# Neural-network predictions for known or invented materials (not calculations)

| formula | space group | case | method | remark | (0/1-) level's depth below the conduction band minimum [eV] |
|---|---|---|---|---|---|
| Sr2PbV2O8 | R3m | Cu on O's site | ML-DD-RSH-CAM | further charges may be stable | 1.5 |
| AlCuHg2Se4 | I-4 | Li substituting for Hg | ML-r2SCAN+rVV10 with HSE06 band edges | further charges may be stable | 0.8 |
| O2Sn | I4_1/amd | Al substituting for Sn | ML-hybrid DFT (HSE06) | further charges may be stable | 2.0 |
| Nb3SBr7 | P3m1 | Te on Br's site | ML-r2SCAN+rVV10 with HSE06 band edges | further charges may be stable | 0.6 |
| CaFO4ScSi | P2_12_12_1 | F monovacancy | ML-DD-RSH-CAM | further charges may be stable | 1.9 |
| F4Zr | P2_1/c | Nb substituting for Zr | ML-hybrid DFT (HSE06) | further charges may be stable | 0.4 |
| Pt2RbS3 | R-3m | C substituting for S | ML-r2SCAN with HSE06 band edges | further charges may be stable | 0.4 |
| Cd3Se2Te | Cc | P substituting for Se | ML-r2SCAN+rVV10 with HSE06 band edges | further charges may be stable | 1.2 |
| Ag2BaS3SeSn | P1 | N substituting for Se | ML-r2SCAN+rVV10 with HSE06 band edges | further charges may be stable | 1.2 |
| N4Si3 | Fd-3m | Pt substituting for Si | ML-r2SCAN with HSE06 band edges | further charges may be stable | 1.2 |
| monoclinic Ba2O4Ti | - | Sn substituting for Ti | ML-r2SCAN with HSE06 band edges | further charges may be stable | 1.1 |
| ordered InAs0.75P0.25 | P-43m | Si substituting for In | ML-DD-RSH-CAM | further charges may be stable | 0.0 |
| Be5Te3Se2 | I-4m2 | N on Te's site | ML-r2SCAN with HSE06 band edges | further charges may be stable | 2.6 |
| h-InO3Y | - | Zr substituting for Y | ML-r2SCAN with HSE06 band edges | further charges may be stable | 0.0 |
| Ca2Ge | Pnma | Ca vacancy | ML-hybrid DFT (HSE06) | further charges may be stable | 0.7 |
| ordered Sc0.5Al0.5N | Pna2_1 | N antisite on the Sc site | ML-DD-RSH-CAM | further charges may be stable | 2.4 |
| MgO5Si2 | P1 | O monovacancy | ML-hybrid DFT (HSE06) | further charges may be stable | 0.2 |
| SrGaTaO5 | C2/c | Ag on Ta's site | ML-hybrid DFT (HSE06) | further charges may be stable | 3.7 |
| H3LiNO3V | P6_3 | N self-interstitial | ML-hybrid DFT (HSE06) | further charges may be stable | 2.0 |
| BaAgTeF | P4/nmm | V on Ag's site | ML-hybrid DFT (HSE06) | further charges may be stable | 0.3 |
| F6SrZr | Cmme | F monovacancy | ML-hybrid DFT (HSE06) | further charges may be stable | 0.6 |
| Zn2SnSe4 | I-4 | Bi on Sn's site | ML-r2SCAN+rVV10 with HSE06 band edges | further charges may be stable | 0.6 |
| CaO8P2Zr | C2/m | Ca monovacancy | ML-r2SCAN with HSE06 band edges | further charges may be stable | 4.9 |
| MgP10 | P-1 | Si substituting for P | ML-r2SCAN+rVV10 with HSE06 band edges | further charges may be stable | 1.1 |
| AsLaSeSr | R3m | Ge substituting for As | ML-hybrid DFT (HSE06) | further charges may be stable | 0.7 |
| BaClO2Sb | Cmcm | Ge substituting for Sb | ML-r2SCAN with HSE06 band edges | further charges may be stable | 2.5 |
| Pb2ThS4 | R-3 | Nb on Th's site | ML-r2SCAN+rVV10 with HSE06 band edges | further charges may be stable | 0.9 |
| Na3O3Sb | I-43m | Cl substituting for O | ML-r2SCAN with HSE06 band edges | further charges may be stable | 1.2 |
| AsBa4OSb | I4mm | Ni substituting for Ba | ML-r2SCAN+rVV10 with HSE06 band edges | further charges may be stable | 0.9 |
| Mg3Se2Te | Cc | O substituting for Se | ML-r2SCAN+rVV10 with HSE06 band edges | further charges may be stable | 0.2 |
| Be2O4Sn | I4/mmm | Na substituting for Be | ML-r2SCAN with HSE06 band edges | further charges may be stable | 3.1 |
| Mg2SnSe2S2 | Pnma | N on S's site | ML-hybrid DFT (HSE06) | further charges may be stable | 1.7 |